Q: What does ML-HSE06 give for a C_N center in Sr5Mo2N7 (space group P-1, No. 2) (remark: further charges may be stable)?
A: The acceptor ionization energy (0/−1) is 0.91 eV.

Task: estimate the ML-r2SCAN with HSE06 band edges result for a S_O center in AgBi3O2(PO4)2 (space group P1, No. 1) (remark: further charges may be stable).
Answer: acceptor ionization energy (0/−1) 2.65 eV

Task: estimate the ML-HSE06 result for B on Si's site in Ga4SiO8 (space group C2/m) (remark: further charges may be stable).
Answer: acceptor ionization energy (0/−1) 1.13 eV

Q: What does ML-HSE06 give for a P_O center in zinc oxalate (ZnC2O4) (space group P2_1/c, No. 14) (remark: further charges may be stable)?
A: The acceptor ionization energy (0/−1) is 2.78 eV.

Task: estimate the ML-r2SCAN with HSE06 band edges result for a Be_B center in praseodymium borate (PrBO3) (space group Pnma, No. 62) (remark: further charges may be stable; 4f levels left out).
Answer: acceptor ionization energy (0/−1) 1.23 eV

Task: estimate the ML-r2SCAN with HSE06 band edges result for a Nb_Mo center in strontium molybdate (SrMoO4) (space group I4_1/a, No. 88) (remark: further charges may be stable).
Answer: acceptor ionization energy (0/−1) 1.61 eV

Task: estimate the ML-r2SCAN with HSE06 band edges result for Al on Sn's site in CdSnAsP (space group I212121) (remark: further charges may be stable).
Answer: acceptor ionization energy (0/−1) 0.01 eV

Task: estimate the ML-r2SCAN with HSE06 band edges result for Te on Sb's site in BaSbO2Cl (space group Cmcm) (remark: further charges may be stable).
Answer: acceptor ionization energy (0/−1) 2.78 eV

Q: What does ML-HSE06 give for a S_N center in GaAlN2 (space group P3m1, No. 156) (remark: further charges may be stable)?
A: The acceptor ionization energy (0/−1) is 4.28 eV.

Q: What does ML-HSE06 give for interstitial Lu in LuSbO4 (space group P2/c) (remark: further charges may be stable)?
A: The acceptor ionization energy (0/−1) is 4.19 eV.

Q: What does ML-r2SCAN+rVV10 with HSE06 band edges give for a P_As center in In2AsP (space group I-42d, No. 122) (remark: further charges may be stable)?
A: The acceptor ionization energy (0/−1) is 1.42 eV.

Q: What does ML-r2SCAN+rVV10 with HSE06 band edges give for As vacancy in Mg4SiGe3As8 (space group C2/m) (remark: further charges may be stable)?
A: The acceptor ionization energy (0/−1) is 0.54 eV.

Q: What does ML-r2SCAN with HSE06 band edges give for a V_N center in Be2GeSiN4 (space group I-4, No. 82) (remark: further charges may be stable)?
A: The acceptor ionization energy (0/−1) is 4.37 eV.

Q: What does ML-DD-RSH-CAM give for a Ga_Ge center in GeSi2O6 (space group C2/c, No. 15) (remark: further charges may be stable)?
A: The acceptor ionization energy (0/−1) is 3.80 eV.

Task: estimate the ML-r2SCAN with HSE06 band edges result for a N_Se center in CuScSeO (space group I2_12_12_1, No. 24) (remark: further charges may be stable).
Answer: acceptor ionization energy (0/−1) 0.21 eV

Q: What does ML-HSE06 give for a Mg_Ge center in BaCu2GeSe4 (space group P3_121, No. 152) (remark: further charges may be stable)?
A: The acceptor ionization energy (0/−1) is 0.11 eV.

Task: estimate the ML-r2SCAN with HSE06 band edges result for a Nb_Ta center in tantalum oxynitride (TaON) (space group C2/m, No. 12) (remark: further charges may be stable).
Answer: acceptor ionization energy (0/−1) 3.18 eV

Task: estimate the ML-r2SCAN with HSE06 band edges result for a Ni_Bi center in rooseveltite (bismuth arsenate) (remark: further charges may be stable).
Answer: acceptor ionization energy (0/−1) 1.18 eV

Task: estimate the ML-HSE06 result for interstitial F in BaGeF6 (space group R-3) (remark: further charges may be stable).
Answer: acceptor ionization energy (0/−1) 3.21 eV

Q: What does ML-HSE06 give for O vacancy in SrY2Hf3O10 (space group P-1) (remark: further charges may be stable)?
A: The acceptor ionization energy (0/−1) is 5.54 eV.

Q: What does ML-DD-RSH-CAM give for a N_S center in calcium sulfide (CaS) (space group Fm-3m, No. 225) (remark: further charges may be stable)?
A: The acceptor ionization energy (0/−1) is 2.03 eV.

Q: What does ML-r2SCAN with HSE06 band edges give for a Rb_i center in RbCl·H2O (space group Pmm2, No. 25) (remark: further charges may be stable)?
A: The acceptor ionization energy (0/−1) is 5.77 eV.

Task: estimate the ML-r2SCAN+rVV10 with HSE06 band edges result for a V_Cl center in CsZr2Cl7 (space group P2_1/m, No. 11) (remark: further charges may be stable).
Answer: acceptor ionization energy (0/−1) 1.61 eV

Q: What does ML-HSE06 give for a Cu_Hf center in HZO (HfZrO4) (space group Cmmm, No. 65) (remark: further charges may be stable)?
A: The acceptor ionization energy (0/−1) is 0.79 eV.

Q: What does ML-r2SCAN+rVV10 with HSE06 band edges give for a C_As center in barium hexafluoroarsenate (Ba(AsF6)2) (space group P1, No. 1) (remark: further charges may be stable)?
A: The acceptor ionization energy (0/−1) is 4.04 eV.

Q: What does ML-r2SCAN with HSE06 band edges give for a F_O center in C12H17N4O6P (space group Pmn2_1, No. 31) (remark: further charges may be stable)?
A: The acceptor ionization energy (0/−1) is 3.12 eV.

Q: What does ML-HSE06 give for Cu on Be's site in Cu2BeSiO4 (space group Pmn21) (remark: further charges may be stable)?
A: The acceptor ionization energy (0/−1) is 0.96 eV.

Task: estimate the ML-r2SCAN with HSE06 band edges result for a C_As center in Zn2Si2SbAs3 (space group C2, No. 5) (remark: further charges may be stable).
Answer: acceptor ionization energy (0/−1) 0.03 eV

Task: estimate the ML-r2SCAN+rVV10 with HSE06 band edges result for a V_Ag center in Ag2SnTeSe2 (space group Imm2, No. 44) (remark: further charges may be stable).
Answer: acceptor ionization energy (0/−1) 0.05 eV

Q: What does ML-HSE06 give for Lu on Gd's site in CaGdLuO4 (space group Pnma) (remark: further charges may be stable)?
A: The acceptor ionization energy (0/−1) is 5.11 eV.

Q: What does ML-HSE06 give for a Li_Ca center in K2CaSnTe4 (space group I-42m, No. 121) (remark: further charges may be stable)?
A: The acceptor ionization energy (0/−1) is 0.29 eV.

Task: estimate the ML-r2SCAN+rVV10 with HSE06 band edges result for C on As's site in Sr4SbAsO (space group I4mm) (remark: further charges may be stable).
Answer: acceptor ionization energy (0/−1) 0.94 eV